## Ge2MnO4 [Fd-3m], (100) slab, from the bulk band edges
ML-r2SCAN+U results
ionization potential: 5.2 eV

## Ba2Au4InGa3 [P-4m2]
ML-r2SCAN results
plasma frequency: 4.3 eV

## F2MgO2Sn [Pmma]
ML-HSE06 results
electronic permittivity: 2.8

## AuPb2 contact to AlGaN2 (0001)
ML-r2SCAN with HSE06 band edges results
remark: this method failed a lab check
electron barrier: 1.4 eV

## NaAcRuH6 [P3m1]
ML-r2SCAN results
remark: without LO-TO splitting
top optical phonon: 1858 cm⁻¹

## As2BeO8SnSr [P21/m]
ML-r2SCAN results
hole mass: 4 m_e

## Mn2O9Ti4 [Cc], (11-1) slab
ML-r2SCAN results
surface energy: 1.2 J/m²

## amorphous (SnO2)0.857(Na2O)0.143
ML-r2SCAN results
remark: a learned potential made the glass
static dielectric constant: 13

## Nb18O36RuTi5 [P1]
ML-r2SCAN+U results
predicted band gap: 0.4 eV

## Ga3MnO14V3 [C2/m], point defect v_Ga
ML-HSE06 results
remark: further charges may be stable
transition level above valence band (+1/0): 1.1 eV

## C9Yb3Zr8 [Pmmm], (001) slab
ML-r2SCAN results
work function: 2.8 eV

## β-Al1.25Ga0.75O3/β-Al0.5In0.5GaO3 on β-Ga2O3(010)
an ML model of a dielectric-dependent hybrid + SOC results
remark: this method failed a lab check
electron barrier from the first layer into the second: -1.4 eV